A fitted model's guesses for possibly hypothetical materials.

1. orthorhombic KHSiO₃ [Cmce], (100) facet: ML-r2SCAN meta-GGA ionisation energy 5.66 eV
2. orthorhombic CdAlAsS [Pna2₁], (010) facet: ML-r2SCAN meta-GGA ionisation energy 5.52 eV
3. KLu3O5 [P21/m], (100) surface: ML-r2SCAN+rVV10 ionisation energy 3.89 eV
4. monoclinic GaPON₂ [P2₁], (100) facet: ML-r2SCAN+rVV10 ionisation energy 7.26 eV
5. AgHgAlTe3 [Cm], (010) surface: ML-r2SCAN meta-GGA ionisation energy 5.30 eV
6. orthorhombic LaAsS [Pnma], (100) facet: ML-r2SCAN meta-GGA ionisation energy 4.97 eV
7. monoclinic C₂O₂Cl₄ [P2₁/c], (101̄) facet: ML-r2SCAN+rVV10 ionisation energy 7.77 eV
8. orthorhombic Rb₂AgTaS₄ [Fddd], (111) facet: ML-r2SCAN meta-GGA ionisation energy 4.44 eV
9. monoclinic Cs₂ThSe₃ [P2₁], (110) facet: ML-r2SCAN+rVV10 ionisation energy 3.90 eV
10. Ag2CdGeS4 [I-42m], (001) surface: ML-r2SCAN meta-GGA ionisation energy 5.38 eV
11. monoclinic In₅P₃S₃ [Cm], (010) facet: ML-r2SCAN meta-GGA ionisation energy 5.90 eV
12. trigonal CaHg₂As₂ [P3̄m1], (011̄2) facet: ML-r2SCAN meta-GGA ionisation energy 4.28 eV